Rough figures, taken from calculations and perturbed at random.

Note that the approximate PBE0 pairing energy (energy cost of separating the pair) for N(O) (q = +4) + Si(In) (q = +1) -> (N(O)–Si(In)) (q = +5) for a Si(In)-N(O) pair in bixbyite In2O3 (remark: N_O–Si_In(+5) has rearranged away from the named sites; N_O–Si_In(+5) may not be converged; the host may rearrange around N_O–Si_In(+5)) is 0.2 eV.
For Al for Ge in plane 5 (site 3, with 1 Ge and 3 Si as neighbours) at a contact of amorphous Ti0.33(Si,Ge)0.67 on Si0.5Ge0.5, sample 4, the approximate r²SCAN (VASP, relaxed) electron barrier height shift is about 0.8 eV.
The approximate DFT-r2SCAN functional places the three-dimensional migration energy for diffusion of interstitial sulfur in cubic CdTe (F-43m, zinc-blende, neutral charge state) (remark: The final single points moved r2SCAN's barrier by +0.14 eV, so it depends on the k-points, or on which electronic state a run finds) at about 0.45 eV.
If you need the migration barrier Em in the [0 0 1] direction for diffusion of interstitial indium in hexagonal Si3N4 (P6_3/m, β-phase, 1+ charge state), approximate DFT-r2SCAN gives 0.2 eV.
With exchange and correlation described by approximate DFT-HSE06, the pairing energy (energy cost of separating the pair) for neutral defects for Fe on Ga's site next to Zn on Ga's site in wurtzite GaN (P63mc) is about -0.10 eV.
Approximate DFT-HSE06 predicts the migration barrier in the (0 0 1) plane for diffusion of interstitial gallium in rhombohedral YOF (R-3m, rhombohedral, 3+ charge state) (remark: In r2SCAN a form with the displaced host atom further from the guest, or the host further rearranged, lies up to 0.4 eV below the lowest compact form; In r2SCAN the search met a form with two or more host atoms on other elements' sites, 2.1 eV under the path's top) to be about 1.98 eV.
The table lists the approximate r²SCAN+rVV10 with HSE06 band edges conduction band offset (As2S3 relative to Cu2O) for a P2_1/c As2S3(010)/Pn-3m Cu2O(110) heterostructure as -0.72 eV.
The entry for Nb on Hf's site next to interstitial N in monoclinic HfO2 (P21/c) (remark: Nb_Hf–N_i(-3) can rearrange into a lower defect; Nb_Hf–N_i can rearrange into a lower defect) records the approximate PBE0 transition level (-4/-3) above Ev as 5.26 eV.
The approximate DFT-r2SCAN work of separation W_sep without relaxation for La3Pd on amorphous ZrO2 (remark: a learned potential made the glass) is 3.64 J/m^2.
For the β-(AlxGa1−x)2O3 (x = 0.375)/β-AlGaO3 heterojunction on β-AlGaO3(−201) (remark: this method failed a lab check: barrier for holes), approximate dielectric-dependent hybrid+SOC gives the valence band offset (β-Al0.75Ga1.25O3 relative to β-AlGaO3) as about -0.33 eV.
Next is a N(i)-As(N) pair in hexagonal GaN, where approximate DFT-HSE06 puts the pairing energy (energy cost of separating the pair) for neutral defects at about 0.07 eV.
This section concerns Ga_Ge at the a-Ti0.33(Si,Ge)0.67/Si0.5Ge0.5 interface (layer 1, site 3, neighbors: 1 Ti + 2 Ge + 1 Si, sample 2), whose electron barrier height shift in approximate HSE06+SOC is 0.11 eV.
Going by approximate r²SCAN+rVV10, the ideal work of separation (unrelaxed) for single-layer MoS2 on a VTe2 electrode should be about 0.73 J/m^2.
Approximate r²SCAN with HSE06 band edges | the interface between VB and 4H-SiC(0001) (remark: this method failed its lab check) | Schottky barrier Φn | about 1.00 eV
In the approximate DFT-r2SCAN description of diffusion of interstitial germanium in orthorhombic Si2N2O (Cmc2_1, orthorhombic, neutral charge state), the migration barrier Em in the [0 0 1] direction is about 0.57 eV.
The approximate DFT-HSE06 migration barrier in the (0 0 1) plane for Fe migration by the interstitial mechanism in WSe2 (P63/mmc, bulk 2H, charge +1, unpaired electrons: 3) is about 0.87 eV.
For a H(i)-F(O) pair in bixbyite Sc2O3, the approximate DFT-HSE06 metastable donor level (0/+1) below Ec is 3.97 eV.
Turning to a R-3 BaSnF6(11-20)/Fm-3m GeTe(111) heterostructure, the approximate r²SCAN+rVV10 with HSE06 band edges conduction band offset (BaSnF6 relative to GeTe) amounts to 0.7 eV.
